This document contains no calculations or measurements, only machine-learned estimates of what each named method would give. Some random noise has been added.

According to ML-predicted r²SCAN, the relaxed film-substrate work of separation for niobium monoxide-structured NbO(110) covered first with 11.0 atoms of O per square nanometre and then with W(110) (remark: not checked against measurements) equals 1.80 J m-2.
For the segregation energy (final minus initial energy as the dopant leaves the semiconductor interior for the best interface site) for Cu at an interstitial site at the interface that Si(100) forms with NbC (remark: an idealized interface), the ML-predicted r²SCAN value is -1.99 eV.
Entry for an interstitial Na atom located at the Si(111)/Ga boundary (remark: an idealized interface): ML-predicted r²SCAN segregation energy (dopant energy at the best interface site minus that inside the semiconductor) = -2.3 eV.
The ML-predicted r²SCAN+rVV10 data give the separation energy per unit area (after relaxation, impurity kept on the side that minimizes the energy) for the Ni(001)/matlockite-structured BiOCl(001) boundary decorated with a sheet density of 4.0e14 B atoms per cm² (remark: this method failed a lab check: a work of adhesion's change between two substrates) as 0.39 J m-2.
